# Output of a DFT surrogate for materials that may not exist

tetragonal Ta2CoBe3 (I41md, tetragonal) by ML-r2SCAN meta-GGA => absolute value of the spin polarization at EF 0.7 %